{"formula": "Sr4Co4As7PIr4", "sg": "I-4m2", "xc": "ML-r²SCAN", "44 component of the elastic stiffness tensor in Voigt notation [GPa]": 44.5}
{"formula": "AgNi3Cl8", "sg": "C2/m", "xc": "ML-r²SCAN+U+rVV10", "total magnetic moment per atom [μB per atom]": 0.164}
{"formula": "Cr3N2", "sg": "R-3m", "xc": "ML-r²SCAN+rVV10", "total magnetic moment per atom [μB per atom]": 0.001}
{"formula": "PtVSbS6", "sg": "P-1", "case": "(31-2) facet, from the bulk band edges", "xc": "ML-HSE", "electron affinity χ [eV]": 5.13}
{"formula": "BaSrMn4Si4O18", "sg": "P2/c", "xc": "ML-r²SCAN shifted to the HSE06 gap", "double refraction for 589 nm light": 0.109}
{"formula": "YCuAgAl", "sg": "R3m", "xc": "ML-r²SCAN", "average sound speed v_avg [km s⁻¹]": 2.78}
{"formula": "Ra7Sr7Nb2Ag4W2", "sg": "R3m", "xc": "ML-r²SCAN", "11 component of the elastic stiffness tensor in Voigt notation [GPa]": 34}
{"formula": "La3IrAu", "sg": "Cmcm", "xc": "ML-GGA-PBEsol", "E [GPa]": 41.5}
{"formula": "Ca2BiScO6", "sg": "R-3", "xc": "ML-HSE", "estimated Eg^SOC [eV]": 3.87}
{"formula": "ZnZrN2", "sg": "I41/amd", "xc": "ML-HSE", "estimated direct band gap [eV]": 2.52}
{"formula": "V3CoRu2", "sg": "P4/mmm", "xc": "ML-r²SCAN", "44 component of the elastic stiffness tensor in Voigt notation [GPa]": 108.0}
{"formula": "Y2Cu3RhSi4", "sg": "P-4m2", "xc": "ML-r²SCAN", "imaginary dielectric function ε2 (interband only) at 1.5 eV": 18.4}